compound & space group & theory & reflection dip wavelength λ$_{dip}$ [nm] \\
\hline
orthorhombic Ca$_{8}$Mg$_{3}$Pt$_{8}$Au & #17 & ML-r²SCAN & 458 \\
SrSmBi₂ & R3̄m & ML-r2SCAN+rVV10 & 483 \\